Task: estimate the ML-DFT-r2SCAN result for Sr4Ga3Ge [#25].
Answer: G-modulus 23.5 GPa

Task: estimate the ML-DFT-r2SCAN result for SrBiCsOSe2 [#2].
Answer: G-modulus 8.5 GPa